formula	space group	system	functional	result
(100) CaWO₃ surface	Fdd2	from the bulk band edges	ML-HSE06	electron affinity 2.2 eV
Sr₂Se₃	Pnma	-	ML-r²SCAN	band gap Eg neglecting spin-orbit coupling (r2SCAN) 1.2 eV
(01-14) TbAl₂Sn₂ surface	P-3m1	-	ML-r²SCAN	directionally averaged tensile surface stress 1.5 N/m
Eu2BrIF2	P4mm	at 300 K	ML-r²SCAN	κL along c 0.9 W/m·K